These calculated values have been blurred a little, so none is exact

monoclinic hafnium oxide [No. 14], pair made of Sc on the Hf site and In on the Hf site (Sc_{Hf}–In_{Hf}) by approximate HSE06 -> double acceptor level (2-/-) above E_v 1.02 eV
gallium nitride, pair made of the N self-interstitial and C on the Ga site (Nᵢ–C_{Ga}) by approximate HSE06 -> triple donor level (2+/3+) above E_v 0.15 eV
SiC [F-43m], La migration by the interstitial mechanism, 3C, charge +3 by approximate r²SCAN -> three-dimensional migration energy 3.25 eV
aluminum nitride, pair made of Li on the Al site and Ge on the Al site (Li_{Al}–Ge_{Al}) by approximate HSE06 -> complex binding energy for (Ge_{Al}-Li_{Al})⁻ from Ge_{Al}⁺ + Li_{Al}²⁻ (> 0 is attractive) 1.54 eV